monolayer WS2/IrO2(110); ML-r2SCAN+rVV10 with HSE06 band edges (remark: this method failed a lab check); Schottky barrier height for electrons: 1.56 eV
monolayer MoSSe (S side down)/Sn(100); ML-r2SCAN+rVV10 with HSE06 band edges (remark: this method failed a lab check); Schottky barrier height for electrons: 0.35 eV